Formula, Theory, Remark, n-SBH [eV]
ML TiS3 contacted by AuAl2(111), ML-r2SCAN+rVV10 with HSE06 band edges, this method failed a lab check, 0.13
ML BiOBr contacted by Pt(110), ML-r2SCAN+rVV10 with HSE06 band edges, this method failed a lab check, -0.24
ML GaTe contacted by NbS2, ML-r2SCAN+rVV10 with HSE06 band edges, this method failed a lab check, 1.80
ML HfSe2 contacted by Sc(0001), ML-r2SCAN+rVV10 with HSE06 band edges, this method failed a lab check, 0.16
ML α-In2Se3 (tetrahedral In down) contacted by Pd(111), ML-r2SCAN+rVV10 with HSE06 band edges, this method failed a lab check, 0.61
monolayer PtSe2 on Ru(10-11), ML-r2SCAN+rVV10 with HSE06 band edges, this method failed a lab check, 1.23
ML MoS2 contacted by Fe(110), ML-r2SCAN+rVV10 with HSE06 band edges, this method failed a lab check, 0.76
ML PbI2 contacted by Ag(100), ML-r2SCAN+rVV10 with HSE06 band edges, this method failed a lab check, -0.25
ML α-In2Se3 (tetrahedral In down) contacted by Al(110), ML-r2SCAN+rVV10 with HSE06 band edges, this method failed a lab check, 0.15
ML WSi2N4 contacted by CoSi2(111), ML-r2SCAN+rVV10 with HSE06 band edges, this method failed a lab check, 1.93
ML SnS contacted by Zn(0001), ML-r2SCAN+rVV10 with HSE06 band edges, this method failed a lab check, 0.89
ML Bi2Te3 contacted by TiN(110), ML-r2SCAN+rVV10 with HSE06 band edges, this method failed a lab check, -0.88
monolayer PdSe2 on Mo(100), ML-r2SCAN+rVV10 with HSE06 band edges, this method failed a lab check, 1.29
ML HfS2 contacted by CuZn(110), ML-r2SCAN+rVV10 with HSE06 band edges, this method failed a lab check, 0.28
ML ZrS3 contacted by Cu(100), ML-r2SCAN+rVV10 with HSE06 band edges, this method failed a lab check, 0.25
ML BiOBr contacted by IrTe2, ML-r2SCAN+rVV10 with HSE06 band edges, this method failed a lab check, 0.17
ML α-In2Se3 (tetrahedral In down) contacted by HfN(100), ML-r2SCAN+rVV10 with HSE06 band edges, this method failed a lab check, 0.02
ML WSe2 contacted by CoSi2(110), ML-r2SCAN+rVV10 with HSE06 band edges, this method failed a lab check, 0.86
ML PbI2 contacted by Nb2CS2, ML-r2SCAN+rVV10 with HSE06 band edges, this method failed a lab check, 1.57
ML Sb2Te3 contacted by NbC(100), ML-r2SCAN+rVV10 with HSE06 band edges, this method failed a lab check, -0.37
ML GaTe contacted by AuIn2(111), ML-r2SCAN+rVV10 with HSE06 band edges, this method failed a lab check, 0.59
monolayer SnSe2 on Nb(110), ML-r2SCAN+rVV10 with HSE06 band edges, this method failed a lab check, 0.59
ML Bi2Te3 contacted by TiTe2, ML-r2SCAN+rVV10 with HSE06 band edges, this method failed a lab check, -0.08
monolayer SnS on NiSi2(111), ML-r2SCAN+rVV10 with HSE06 band edges, this method failed a lab check, 1.02
ML PbI2 contacted by Re(0001), ML-r2SCAN+rVV10 with HSE06 band edges, this method failed a lab check, -0.09
ML InSe contacted by ZrSiTe, ML-r2SCAN+rVV10 with HSE06 band edges, this method failed a lab check, 0.86
ML WSi2N4 contacted by Re(10-10), ML-r2SCAN+rVV10 with HSE06 band edges, this method failed a lab check, 0.76
ML MoSSe (S side down) contacted by VS2, ML-r2SCAN+rVV10 with HSE06 band edges, this method failed a lab check, 1.11
ML MoTe2 contacted by Sn(100), ML-r2SCAN+rVV10 with HSE06 band edges, this method failed a lab check, 0.56
ML SnO contacted by Mg(10-10), ML-r2SCAN+rVV10 with HSE06 band edges, this method failed a lab check, 1.48
ML SnSe contacted by CoSi2(110), ML-r2SCAN+rVV10 with HSE06 band edges, this method failed a lab check, 0.90
ML WSSe (Se side down) contacted by Sb(01-12), ML-r2SCAN+rVV10 with HSE06 band edges, this method failed a lab check, 0.94